Approximate values: calculated results with some random noise added.

Note on the Ga–N complex (GaHf–NO) in hafnium zirconate (Pc, an ordered alloy) (remark: Ga_Hf–N_O(-4) can rearrange into a lower defect; some electrons of Ga_Hf–N_O(-4) may be the host's own; the host may rearrange around Ga_Hf–N_O(-4)): metastable transition level ε(−3/−4) measured from the VBM with approximate DFT-HSE06 is about 5.39 eV.
For the C–Sc complex (CO–ScHf) in hafnium zirconate (Pc, an ordered alloy), the approximate DFT-r2SCAN metastable transition level ε(+1/0) measured from the VBM is 3.0 eV.
Note that the approximate DFT-HSE06 metastable transition level ε(+2/+1) measured from the VBM for the Ga–Y complex (GaSn–YSn) in α-tin(II) oxide (P4/nmm) is about 0.6 eV.
In approximate DFT-HSE06, the metastable transition level ε(+1/0) measured from the VBM associated with the Sn–H complex (Sn_{Ge}–H_{i}) in diamond-cubic germanium (Fd-3m) is about 0.56 eV.
Note that the approximate DFT-r2SCAN metastable transition level ε(+8/+7) measured from the VBM for the S–S complex (SO–SO) in monoclinic hafnium(IV) oxide (remark: the host may rearrange around S_O–S_O(+8); S_O–S_O(+8) may not be converged; a level of S_O–S_O may be missing) is about 0.4 eV.
